Compound & Space group & Theory & Remark & Result \\
\hline
GaSb/Hg0.3125Zn0.6875Se0.1875Te0.8125 on GaSb(110) & - & ML-HSE06 + spin-orbit coupling & this method failed a lab check & VBO (GaSb relative to Hg$_{0.3125}$Zn$_{0.6875}$Se$_{0.1875}$Te$_{0.8125}$) 0.6 eV \\
Nb$_{64}$Cu$_{36}$ glass (density 2.397 g/cm³) & - & ML-r²SCAN+rVV10 & a learned potential made the glass & per-atom formation energy 0.3 eV/atom \\
amorphous In79Al8Se7Zn6 oxide & - & ML-DFT (r2SCAN) & a learned potential made the glass & static k value 15 \\
SbPt on amorphous ZrO2 & - & ML-DFT (r2SCAN) & a learned potential made the glass & ideal work of separation with unrelaxed surfaces 0.2 J/m2 \\
hexagonal Mg$_{4}$Ni$_{9}$Ge$_{6}$ & P6/mmm, No. 191 & ML-DFT (r2SCAN) & - & formation energy per atom -0.3 eV/atom \\
cubic Pa$_{3}$Rh$_{3}$Sb$_{4}$ & I$\bar{4}$3d, No. 220 & ML-DFT (r2SCAN) & without LO-TO splitting & highest-frequency Γ mode without LO–TO splitting 199 cm⁻¹ \\
monoclinic KBaBO$_{3}$(100) & C2/m, No. 12 & ML-DFT (r2SCAN) & - & ionisation energy 3.8 eV \\
crystalline Mo3Ti on amorphous HfSiO4 & - & ML-DFT (r2SCAN) & a learned potential made the glass & ideal work of separation with unrelaxed surfaces 2.1 J/m2 \\